# Estimates from a network trained on simulations for possibly hypothetical materials (not simulated directly)

## Mg2YSbO6 (No. 14), (1 0 -1) slab, from the bulk band edges
ML-r2SCAN meta-GGA results
ionization energy: 6.76 eV

## NbB2 (No. 164), (10-10) slab
ML-r2SCAN meta-GGA results
surface energy: 2.64 J/m²

## Ti2CoSi2 (No. 12), (1 1 0) slab
ML-r2SCAN meta-GGA results
surface energy: 2.28 J/m²

## CsNaCdP2O7 (No. 26), (0 1 0) slab, from the bulk band edges
ML-r2SCAN meta-GGA results
ionization energy: 6.04 eV